Estimates, from a fitted model

# ML-estimated C44 [GPa]
F7KSnSr: 20.2
Zr0.6Hf0.4W2O8: 30.0
GdTa6.65W0.35O19: 72
NNa2O5Y: 27.0
Rb2PtBr6 (rubidium hexabromoplatinate): 8.4
Nb0.9Mn2.1: 103
Cd2Si: 33.2
Mg2Li2CrSe4O14: 38.9
Mo3Sb5.6Te1.4: 74
Ga4Ge3: 35.7
AgCdF3: 15.3
CrPd2: 101
CuNbV: 67
Fe0.43Ni0.57: 118
V0.94Nb0.06Si2: 143
AsCl3DyI3Sr3: 12.5